Calculated results with some random noise added

The Au_Si-Li_i pair in silicon was studied in approximate HSE06, where its pair binding energy (Au_Si(-1) + Li_i(+1) + e⁻ → Au_Si–Li_i(-1)) equals 1.06 eV.

The Zr-on-Si substitution as a nearest neighbour of one H atom in an interstitial position in quartz (SiO2) [P3221] was studied in approximate HSE06, where its binding energy (positive if they attract) (Fermi level at mid-gap) equals 0.19 eV.

Within approximate HSE06, a defect pair of germanium substituting for silicon and vanadium substituting for silicon in 4H-SiC [P63mc, hexagonal] is found to have a binding energy (positive if they attract) (Fermi level at the conduction band's bottom) of -0.03 eV.

A Sc_Hf substitution beside substitutional fluorine on the oxygen sublattice in baddeleyite-type HfO2 was studied in approximate HSE06, where its charge-conserving binding energy for F_O(+1) + Sc_Hf(-1) → F_O–Sc_Hf(0) equals 0.78 eV.

Within approximate HSE06, a nearest-neighbor pair of an Al_Si substitution and substitutional aluminum on the silicon sublattice in β-Si3N4 [P63/m] is found to have a binding energy with pair and constituents neutral of 0.4 eV.

Hf on the Al sublattice and N occupying one O site side by side in alpha-Al2O3 was studied in approximate HSE06 (remark: Hf_Al–N_O(+4) may not be converged; N_O(+4) may not be converged), where its binding energy (positive if they attract) (Fermi level at the valence band's top) equals -1.64 eV.

Within approximate HSE06, the nearest-neighbour pair of the Sn_Ge substitutional defect and B on the Ge sublattice in zinc-blende SiGe [F-43m] (an ordered alloy) (remark: B_Ge–Sn_Ge(-1) can rearrange into a lower defect; Sn_Ge(0) can rearrange into a lower defect) is found to have a Fermi-level-dependent binding energy at the valence band's top of 0.41 eV.

A nearest-neighbor pair of strontium replacing a zirconium atom and a Sr_Zr substitution in monoclinic ZrO2 was studied in approximate HSE06 (remark: the host may rearrange around Sr_Zr–Sr_Zr(0); the host may rearrange around Sr_Zr(0)), where its binding energy (positive if they attract) (between neutral defects) equals 1.44 eV.